Estimates, from a fitted model

# ML-estimated resistivity ρ [μΩ cm]; ML-estimated volume per atom [Å³]; ML-estimated enthalpy of formation [eV/atom]; ML-estimated Vickers hardness H_V [GPa]; ML-estimated modulus of rigidity [GPa]
IrRuScSb: 48.8 16.32 -0.70 6.1 80
Mo$_{4}$Al$_{3}$Nd$_{2}$O$_{3}$ (#15): 114 15.59 -1.44 7.9 80
Co2InC: 47.2 11.62 0.04 7.6 78
Eu2Cd3Ag9As7: 114 20.8 -0.31 2.0 24.7
GeLaNi$_{3}$: 91 16.04 -0.55 5.4 43.1
Sb$_{3}$Pd$_{5}$: 54 17.75 -0.51 2.9 24.9
VMn$_{6}$Ge$_{6}$: 162 13.73 -0.21 7.9 92
Ag$_{5}$Te$_{3}$: 179 23.8 -0.12 0.45 14.8